Machine-learning estimates, not calculations

| Formula | System | Functional | Remark | Location of ε(+1/0) above the valence band edge [eV] |
|---|---|---|---|---|
| 4H-SiC | interstitial N beside Al replacing a Si atom | estimated HSE06 | shallow levels aren't counted | 0.53 |